Learned estimates of DFT results for known or invented materials

(0001) PdHfCr$_2$S$_6$ surface (R$\bar{3}$) by ML-r2SCAN meta-GGA => surface energy σ 0.4 J m⁻²
NaLiSc$_2$Te$_4$ (P3m1) by ML-HSE06 with spin-orbit coupling => predicted band gap E$_g$ 1.0 eV
GaTa2Nb5 (I4/mmm) by ML-DFT (PBEsol) => bulk modulus K 186 GPa
(01$\bar{1}$2) Sb$_3$Al$_2$As$_5$ surface (R3m) by ML-r²SCAN+rVV10 => ionisation energy 4.9 eV
Be (0001)/rock salt-type MgO (001) by ML-r²SCAN+rVV10 (remark: this method failed a lab check) => interfacial cleavage energy 0.5 J m⁻²
Ir (001)/scheelite-type LiYF$_4$ (112) by ML-r²SCAN+rVV10 with HSE06 band edges => electron barrier height 4.9 eV
Ta$_2$Si (I4/mcm), paired Ta-on-Si and Si-on-Ta antisites, charge: 0 by ML-r2SCAN meta-GGA => total energy change on exchanging the positions of two nearby atoms 4.6 eV
SiGe2Te6O18 (P21/c), at 300 K by ML-r2SCAN meta-GGA => lattice thermal conductivity κ$_l$ in the absence of isotopic disorder 4 W/(m·K)
AgAu$_5$ (C2/m) by ML-r2SCAN meta-GGA => shear modulus 23 GPa
ZnBeSe2 (P-4m2), temperature: 300 by ML-r²SCAN+rVV10 => isotopically pure average lattice thermal conductivity at room temperature (r2SCAN, BTE) 27 W/(m·K)
NaLa$_3$CdO$_6$ (R$\bar{3}$c) by ML-HSE06 hybrid DFT => predicted band gap E$_g$ 4.6 eV
a-As$_{26}$Bi$_{33}$S$_{41}$ by ML-r²SCAN+rVV10 (remark: a learned potential made the glass) => tensile modulus 24 GPa
Na7La2BrO6 (Cm) by ML-r2SCAN meta-GGA => bulk modulus K 53 GPa
cubic TiN (100)/cubic La$_2$O$_3$ (110) contact by ML-r²SCAN+rVV10 with HSE06 band edges (remark: this method failed a lab check) => electron barrier height 1.1 eV
InW on amorphous Al2O3 by ML-r2SCAN meta-GGA (remark: a learned potential made the glass) => work per unit area to separate the interface without relaxation 0.5 J m⁻²
CaAcFeTiO$_6$ (F$\bar{4}$3m) by ML-HSE06 hybrid DFT => total (electronic + ionic) dielectric constant 79
Pb$_2$CdS$_3$ (P3m1), at 300 K by ML-r²SCAN+rVV10 => lattice thermal conductivity κ$_l$ in the absence of isotopic disorder 1.1 W/(m·K)
Ca$_7$In$_3$N$_2$ (Cmmm), neutral N vacancy defect, N-rich by ML-r2SCAN meta-GGA => defect formation energy 2.6 eV
La$_7$Ga$_6$Co$_6$Ru$_{14}$ (P$\bar{3}$) by ML-r2SCAN meta-GGA => formation energy from the elements -0.3 eV per atom
Lu$_2$ZnTePbSe$_7$ (Imma) by ML-r2SCAN meta-GGA => ion-clamped dielectric constant (r²SCAN) 10
Si (110) contacted by Ni$_3$Sb, with interfacial Sb by ML-r²SCAN with HSE06 band edges (remark: this method failed a lab check) => electron barrier height 0.4 eV
tetragonal TaP (001)/monoclinic HfO$_2$ (10$\bar{1}$) contact by ML-r²SCAN+rVV10 with HSE06 band edges (remark: this method failed a lab check) => electron barrier height 1.4 eV
(NH4)2PdCl6 (P21/c) by ML-r²SCAN+rVV10 => formation energy from the elements -0.7 eV per atom
O-terminated diamond (111) contacted by Yb$_3$Si$_5$ by ML-r2SCAN meta-GGA => interfacial energy -5.7 J m⁻²